ML-r²SCAN+rVV10 with HSE06 band edges gives an O self-interstitial (O(i)) in Mg4Cd2Te3O3 [P3] (remark: further charges may be stable) a (+1/0) CTL above the VBM of 0.07 eV.
ML-r²SCAN with HSE06 band edges predicts that Nb at the Zr position (Nb(Zr)) in Mg4ZrN4 [P-1] (remark: further charges may be stable) has a (+1/0) CTL above the VBM of 2.40 eV.
ML-r²SCAN with HSE06 band edges gives a Sn self-interstitial (Sn(i)) in MgSnO3 [Pna2_1] (remark: further charges may be stable) a (+1/0) CTL above the VBM of 3.98 eV.
ML-DD-RSH-CAM predicts that Li at the Cd position (Li(Cd)) in HgCd2SeS2 [Cmc2_1] (remark: further charges may be stable) has a (+1/0) CTL above the VBM of 0.23 eV.
ML-HSE06 predicts that interstitial Sn in SnSiO3 [I4/m] (remark: further charges may be stable) has a (+1/0) CTL above the VBM of 2.14 eV.
ML-HSE06 predicts that Hf vacancy in HfS3 [P21/m] (remark: further charges may be stable) has a (+1/0) CTL above the VBM of 0.34 eV.
ML-r²SCAN with HSE06 band edges gives a N vacancy (V(N)) in Mg4HfN4 [P-1] (remark: further charges may be stable) a (+1/0) CTL above the VBM of 2.47 eV.
ML-HSE06 gives N on O's site in La2ZrO5 [Pnma] (remark: further charges may be stable) a (+1/0) CTL above the VBM of 1.96 eV.
ML-r²SCAN with HSE06 band edges gives Si at the Ga position (Si(Ga)) in CuGaSe2 [I-42d] (remark: further charges may be stable) a (+1/0) CTL above the VBM of 1.37 eV.
ML-r²SCAN with HSE06 band edges gives N at the O position (N(O)) in ZrSiO4 [I4_1/a] (remark: further charges may be stable) a (+1/0) CTL above the VBM of 1.44 eV.
ML-r²SCAN with HSE06 band edges gives Ca on K's site in KScMo2O8 [P-1] (remark: further charges may be stable) a (+1/0) CTL above the VBM of 3.94 eV.
ML-DD-RSH-CAM gives Ni on Zn's site in ZnGa2O4 [Fd-3m] (remark: further charges may be stable) a (+1/0) CTL above the VBM of 2.52 eV.
ML-r²SCAN with HSE06 band edges gives O at the F position (O(F)) in K2GeF6 [P-3m1] (remark: further charges may be stable) a (+1/0) CTL above the VBM of 1.83 eV.
ML-HSE06 gives a P self-interstitial (P(i)) in AlGeP [Pnma] (remark: further charges may be stable) a (+1/0) CTL above the VBM of 0.44 eV.
ML-DD-RSH-CAM predicts that antisite S on the Mg sublattice (S(Mg)) in Mg4GeSe4S2 [Pmn2_1] (remark: further charges may be stable) has a (+1/0) CTL above the VBM of 1.11 eV.
ML-r²SCAN with HSE06 band edges predicts that N at the O position (N(O)) in Sr3TeO6 [P2_1/c] (remark: further charges may be stable) has a (+1/0) CTL above the VBM of 1.43 eV.
ML-r²SCAN+rVV10 with HSE06 band edges predicts that F at the Te position (F(Te)) in Ba2Na3NbTl4Te8 [Cm] (remark: further charges may be stable) has a (+1/0) CTL above the VBM of 1.09 eV.
ML-DD-RSH-CAM predicts that an O vacancy (V(O)) in SrTe3O8 [P4_2/m] (remark: further charges may be stable) has a (+1/0) CTL above the VBM of 2.22 eV.
ML-DD-RSH-CAM gives Mo at the As position (Mo(As)) in Ba3(AsO4)2 [R-3m] (remark: further charges may be stable) a (+1/0) CTL above the VBM of 5.72 eV.
ML-r²SCAN with HSE06 band edges predicts that antisite Pd on the vanadium sublattice (Pd(V)) in Pd3V2Se8 [Pbam] (remark: further charges may be stable) has a (+1/0) CTL above the VBM of 0.42 eV.
ML-r²SCAN with HSE06 band edges predicts that interstitial H (H(i)) in SrIn2O4 [Pnma] (remark: further charges may be stable) has a (+1/0) CTL above the VBM of 3.45 eV.
ML-HSE06 gives F at the O position (F(O)) in SrMoO4 [P2_1/c] (remark: further charges may be stable) a (+1/0) CTL above the VBM of 4.25 eV.
ML-HSE06 predicts that a S vacancy (V(S)) in La3TlS6 [Cmc2_1] (remark: further charges may be stable) has a (+1/0) CTL above the VBM of 1.67 eV.
ML-r²SCAN with HSE06 band edges gives Al at the C position (Al(C)) in C12H26O2 [P2_1/c] (remark: further charges may be stable) a (+1/0) CTL above the VBM of 2.63 eV.
ML-HSE06 predicts that interstitial H (H(i)) in AgHg2AlS4 [I-42m] (remark: further charges may be stable) has a (+1/0) CTL above the VBM of 1.57 eV.
ML-r²SCAN with HSE06 band edges gives a Cl self-interstitial (Cl(i)) in SrTaCl7 [Pa-3] (remark: further charges may be stable) a (+1/0) CTL above the VBM of 1.85 eV.
ML-r²SCAN+rVV10 with HSE06 band edges gives a Si self-interstitial (Si(i)) in LiLa3SiS7 [P6_3] (remark: further charges may be stable) a (+1/0) CTL above the VBM of 2.04 eV.
ML-r²SCAN+rVV10 with HSE06 band edges gives Fe at the Mn position (Fe(Mn)) in BiMnO3 [P2_1/m] (remark: further charges may be stable) a (+1/0) CTL above the VBM of 1.16 eV.
ML-DD-RSH-CAM predicts that Te at the As position (Te(As)) in Ca3SbAs [Pmmn] (remark: further charges may be stable) has a (+1/0) CTL above the VBM of 1.36 eV.
ML-HSE06 predicts that Cr at the Cu position (Cr(Cu)) in Cu3PSe3S [Cm] (remark: further charges may be stable) has a (+1/0) CTL above the VBM of 0.55 eV.
ML-HSE06 gives Fe at the Mg position (Fe(Mg)) in ordered MgSe0.2S0.8 [I4/mmm] (remark: further charges may be stable) a (+1/0) CTL above the VBM of 0.87 eV.
ML-HSE06 gives F on Se's site in Ca4SeS2O [Pca21] (remark: further charges may be stable) a (+1/0) CTL above the VBM of 3.27 eV.